Estimated by a model fitted to DFT

With surrogate HSE06, we obtain for Cl occupying one Si site as a nearest neighbour of one Zn atom in place of a host Si atom in 4H-SiC a binding energy for E_F pinned at the valence band's top of 1.24 eV.
With estimated HSE06, we obtain for C on Ga's site next to Cd on Ga's site in β-Ga2O3 a binding energy (positive if they attract) (Fermi level at the host's own trapped hole's level) of 0.68 eV.